Estimates for ideal, clean interfaces

Task: estimate the surrogate r2SCAN+rVV10 result for Ti₂GaN(0001) deposited on V₂AlC(0001).
Answer: separation work 6 J m-2

Q: What does surrogate r2SCAN+rVV10 give for the La₂SiO₅(1̄01) (X1 oxyorthosilicate structure)–Al(001) interface (remark: this method failed a lab check: a work of adhesion's change between two substrates)?
A: The ideal work of separation (W_sep) is 0.94 J m-2.

Q: What does surrogate r2SCAN+rVV10 give for MnPd(110) deposited on Ga₂Se₃(010) (remark: this method failed a lab check: work of separation)?
A: The separation work is 1.37 J m-2.

Q: What does surrogate r2SCAN+rVV10 give for Hf₃Ge₂(110) deposited on CsCuO(100) (remark: this method failed a lab check: work of separation)?
A: The separation work is 1.71 J m-2.

Q: What does surrogate r2SCAN+rVV10 give for hexagonal Co(0001) deposited on CrBr₃(0001) (remark: this method failed a lab check: work of separation)?
A: The separation work is 0.36 J m-2.

Task: estimate the surrogate r2SCAN+rVV10 result for ZnRh₂O₄(110) deposited on TaRuSb(110).
Answer: separation work 3.44 J m-2

Task: estimate the surrogate r2SCAN+rVV10 result for P-3m1 Sc2C(0001) on F-43m GaAs(110) (remark: this method failed a lab check: work of separation).
Answer: separation work 2.39 J m-2

Task: estimate the surrogate r2SCAN+rVV10 result for Hf₂Te(001) deposited on SrAl₄O₇(110) (remark: this method failed a lab check: work of separation).
Answer: separation work 1.3 J m-2

Task: estimate the surrogate r2SCAN+rVV10 result for Cmcm SrSn(010) on P63mc InN(11-20) (remark: this method failed a lab check: work of separation).
Answer: separation work 1.12 J m-2

Task: estimate the surrogate r2SCAN+rVV10 result for the PbO(001) (litharge structure)–Pb(001) interface (remark: this method failed a lab check: a work of adhesion's change between two substrates).
Answer: ideal work of separation (W_sep) 0.37 J m-2

Task: estimate the surrogate r2SCAN+rVV10 result for bcc W(100) deposited on Nb₃Al₂C(100).
Answer: separation work 5.87 J m-2

Q: What does surrogate r2SCAN+rVV10 give for W₂C(010) deposited on LuIr₂(111)?
A: The separation work is 4.82 J m-2.

Q: What does surrogate r2SCAN+rVV10 give for Ac(110) deposited on CaIn₂P₂(101̄0) (remark: this method failed a lab check: work of separation)?
A: The separation work is 1.47 J m-2.

Task: estimate the surrogate r2SCAN+rVV10 result for V₃Sn(100) deposited on Ta₅Si₃(211).
Answer: separation work 4.34 J m-2

Task: estimate the surrogate r2SCAN+rVV10 result for P63/mmc V2GaC(10-10) on Immm V3B4(110).
Answer: separation work 2.42 J m-2

Q: What does surrogate r2SCAN+rVV10 give for P63/mmc Ta4AlC3(0001) on P63/mmc BN(0001) (remark: this method failed a lab check: work of separation)?
A: The separation work is 0.51 J m-2.

Q: What does surrogate r2SCAN+rVV10 give for B₆P(101̄1) deposited on SrS(100)?
A: The separation work is 0.68 J m-2.

Task: estimate the surrogate r2SCAN+rVV10 result for Pd(111) deposited on cubic La(110).
Answer: separation work 3.93 J m-2

Task: estimate the surrogate r2SCAN+rVV10 result for Ni₃Se₂(101̄1) deposited on MgF₂(100) (remark: this method failed a lab check: work of separation).
Answer: separation work 0.28 J m-2

Task: estimate the surrogate r2SCAN+rVV10 result for P₂O₅(100) deposited on LuTaO₄(010).
Answer: separation work 0.29 J m-2

Task: estimate the surrogate r2SCAN+rVV10 result for C2/m TiO(001) on Fm-3m Al(111).
Answer: separation work 1.92 J m-2

Task: estimate the surrogate r2SCAN+rVV10 result for NbB₂(0001) deposited on La₂O₂Te(102) (remark: this method failed a lab check: work of separation).
Answer: separation work 1.16 J m-2

Task: estimate the surrogate r2SCAN+rVV10 result for Cu(110) deposited on hexagonal Co(0001).
Answer: separation work 3.16 J m-2

Task: estimate the surrogate r2SCAN+rVV10 result for YCu₅(101̄0) deposited on Ta₃N₅(001) (remark: this method failed a lab check: work of separation).
Answer: separation work 2.99 J m-2